Surrogate-model predictions

estimated r²SCAN+rVV10 run on Fm-3m Rh(111) on Fm-3m Co2FeSi(111) finished: work of interfacial separation = 4.95 J m-2
estimated r²SCAN+rVV10 run on rhombohedral Y2C(0001)/trigonal BaMg2Bi2(10-11) interface (remark: this method failed a lab check: work of separation) finished: work of interfacial separation = 1.08 J m-2
estimated r²SCAN+rVV10 run on cubic K(100)/cubic Ni(100) interface finished: work of interfacial separation = 1.17 J m-2
estimated r²SCAN+rVV10 run on hexagonal Pt2Ge(11-21)/hexagonal Ti(0001) interface finished: work of interfacial separation = 5.08 J m-2
estimated r²SCAN+rVV10 run on cubic GaSb(100)/orthorhombic CaCl2(100) interface finished: work of interfacial separation = 0.3 J m-2
estimated r²SCAN+rVV10 run on cubic VRh3(110)/cubic AlP(110) interface (remark: this method failed a lab check: work of separation) finished: work of interfacial separation = 3.65 J m-2
estimated r²SCAN+rVV10 run on P63mc AlN(0001)A on P42/nmc HfO2(101) finished: work of interfacial separation = 2.43 J m-2
estimated r²SCAN+rVV10 run on cubic Rh(100)/tetragonal Ag2ZnSnS4(001) interface (remark: this method failed a lab check: work of separation) finished: work of interfacial separation = 2.1 J m-2